formula  space group  functional  shear modulus [GPa]
monoclinic Cs2Ga2SiO6  C2/m  ML-r2SCAN  29.5